Machine-learning estimates for real and hypothetical materials.

[ML-r2SCAN+rVV10] a-Ge0.39Si0.2Te0.17Se0.24 (remark: a learned potential made the glass): density ρ = 4.53 g/cm³
[ML-r2SCAN+rVV10] amorphous niobium magnesium oxynitride (Mg/(Nb+Mg) = 0.32, N/(N+O) = 0.16) (remark: a learned potential made the glass): density ρ = 4.56 g/cm³
[ML-r2SCAN+rVV10 with HSE06 band edges] orthorhombic Hf3AlN (010)/cubic ScN (100) interface (remark: this method failed a lab check): Schottky barrier Φn = -0.08 eV
[ML-r²SCAN] Os3PtAl6 in P4/mmm, (100) surface plane: surface energy σ = 2.21 J/m^2
[ML-r2SCAN with HSE06 band edges] MnAlSi in I4mm, Ge replacing Si, in the growth that favours it most (remark: further charges may be stable): E_form (EF at midgap) = 0.40 eV
[ML-r²SCAN] Sr5In2Se8 in Fmm2, (001) surface plane: surface energy σ = 0.48 J/m^2
[ML-r2SCAN+rVV10] Er2C2Te in C2/c, (20-1) surface plane: surface energy σ = 0.87 J/m^2
[ML-r²SCAN] CrGeS in R-3m, neutral missing Cr atom, Cr-rich: formation energy E_f = 1.68 eV
[ML-r²SCAN] Sr2Cr3Sb in Pmm2: enthalpy of formation = -0.17 eV atom⁻¹
[ML-r²SCAN] titanium (Ti) in P6_3/mmc, Zn at infinite dilution: heat of solution ΔH_sol from the pure element = -0.25 eV
[ML-r²SCAN] ZnLu2Ga2O7 in P3m1: estimated bandgap energy = 2.50 eV
[ML-r²SCAN] LuScIn2Ni2 in P-43m: electron-phonon resistivity at 300 K = 29.0 μΩ·cm
[ML-HSE06 with spin–orbit coupling] Al0.125Ga0.875As0.5625Sb0.4375/In0.625Ga0.375As0.125P0.875 interface, coherently strained to (001)-oriented GaAs0.1875Sb0.8125 (remark: this method failed a lab check): conduction band step from Al0.125Ga0.875As0.5625Sb0.4375 to In0.625Ga0.375As0.125P0.875 = -0.09 eV
[ML-r²SCAN] NaScO2 in P6_3/mmc, (10-12) surface plane: surface energy σ = 1.30 J/m^2
[ML-r²SCAN] LaRu2AsN in Cmcm, (010) surface plane: work function = 2.91 eV
[ML-r²SCAN] K2ZnSi4O10 in P2_12_12_1, (012) surface plane: ionization energy = 5.18 eV
[ML-r²SCAN] Cr4B in P63mc: K0 = 176 GPa
[ML-r²SCAN] Sc3AgTe in Pnma: Drude plasma frequency calculated with r2SCAN = 1.73 eV
[ML-HSE06 with spin–orbit coupling] Ge/Si0.59375Ge0.28125Sn0.125 interface, coherently strained to (001)-oriented Si0.875Sn0.125 (remark: this method failed a lab check): conduction band step from Ge to Si0.59375Ge0.28125Sn0.125 = -0.23 eV
[ML-r2SCAN+U] chromium(III) molybdate (Cr2Mo3O12) in Pbcn: modulus of rigidity = 34.1 GPa
[ML-r2SCAN+rVV10 with HSE06 band edges] Pd (111)/MgF2 (101) (rutile structure): Schottky barrier Φn = 3.94 eV
[ML-r2SCAN with HSE06 band edges] InAl3P4 in P-43m, missing P atom (remark: further charges may be stable): donor level (0/+) above Ev = 1.61 eV
[ML-r2SCAN+rVV10] Sr2Ag11TeS4F5 in R3: modulus of rigidity = 14.1 GPa
[ML-G0W0 with spin-orbit coupling] RbScZr2O6 in P-31m: estimated bandgap energy = 6.91 eV